Surrogate-model predictions

F-43m AlSb(100) on I4/mcm SrS2(001) / surrogate r2SCAN+rVV10 / work of separation (WoS): 1.99 J m⁻²
interface between Pt3Sn (111) and CaMoO4 (001) (scheelite type) / surrogate r2SCAN+rVV10 (remark: this method failed a lab check: a work of adhesion's change between two substrates) / interfacial cleavage energy: 0.56 J m⁻²
Ba3MgNb2O9 (01-11)/PtP2 (100) / surrogate r2SCAN+rVV10 / work of separation (WoS): 1.17 J m⁻²
ZnTe (111)B/La2GeI2 (0001) / surrogate r2SCAN+rVV10 / work of separation (WoS): 0.19 J m⁻²